Task: estimate the ML-r2SCAN meta-GGA result for USTe [I4/mmm].
Answer: maximum plasma frequency 1.6 eV

Task: estimate the ML-r2SCAN shifted to the HSE06 gap result for Ca3Ta6Si4O26 [P-62m].
Answer: n_o(589 nm) 1.9

Task: estimate the ML-r2SCAN meta-GGA result for NiIrGa2 [P2_1/m].
Answer: mean interband ε″ (800–2500 nm) 30

Q: What does ML-r2SCAN meta-GGA give for NiRh5Pt2 [I4/mmm]?
A: The reflection dip wavelength λ_dip is 428 nm.

Q: What does ML-r2SCAN meta-GGA give for Be4Co7Ni10Pt [P2/c]?
A: The B/G is 2.2.

Task: estimate the ML-r2SCAN meta-GGA result for BeZnGe2As4 [I-4].
Answer: effective longitudinal optical phonon frequency 34 meV

Task: estimate the ML-r2SCAN+rVV10 result for Cd3Bi2P4 [P31m].
Answer: volume per atom 25 Å3/atom

Task: estimate the ML-r2SCAN+SOC result for Cs2SnF6 [Fm-3m].
Answer: spin splitting of the valence band 0.0 meV

Q: What does ML-r2SCAN+rVV10 give for Si0.838N0.162:H glass (26 at.% H, density 2.475 g/cm³) (remark: a learned potential made the glass; the potential biases the coordination)?
A: The ⟨CN⟩ is 4.

Task: estimate the ML-r2SCAN meta-GGA result for Li4HfMo2Pd2Se6 [Cmc21].
Answer: mass per unit volume 6.5 g/cm3

Task: estimate the ML-r2SCAN meta-GGA result for ordered Sc3Ga0.5Al1.5 [P2_1/m].
Answer: ħω_p (intraband, unscreened) 1.9 eV

Q: What does ML-r2SCAN meta-GGA give for RbPo(SO4)2 [P21/c]?
A: The magnetic moment per atom is 0.00 μ_B/atom.

Task: estimate the ML-r2SCAN+rVV10 result for Ba6SrBi2In3 [C2/m].
Answer: longitudinal sound velocity 2.6 km s⁻¹

Q: What does ML-r2SCAN meta-GGA give for the (111) surface of BaSc2Si2O7F2 [P-1]?
A: The filled surface-state position with respect to the VB maximum is 0.6 eV.

Q: What does ML-r2SCAN+rVV10 shifted to the HSE06 gap give for Sr4PbO5 [I4]?
A: The double refraction for 589 nm light is 0.03.

Task: estimate the ML-r2SCAN meta-GGA result for BaThSe3 [Pm-3m].
Answer: theoretical minimum κ_L 0.41 W m-1 K-1